Neural-network predictions

ML-DFT (r2SCAN) run on Sc3BiTe6 [No. 8] finished: electronic permittivity = 14
ML-hybrid DFT (HSE06) run on Al2TeS2 [I41md] finished: electronic permittivity = 5.0
ML-hybrid DFT (HSE06) run on W2InLiO8 [No. 13] finished: electronic permittivity = 4.1
ML-r²SCANh run on ZnCdSiSe4 [No. 16] finished: electronic permittivity = 5.8